# ML estimates for materials that may not exist (not calculations)

ML-r²SCAN predicts that ScNb$_4$W(100) (F-43m, #216) has a surface formation energy of 2.20 J/m2. ML-r²SCAN gives RuZrO$_4$(100) (Cmmm, #65) a surface formation energy of 1.11 J/m2.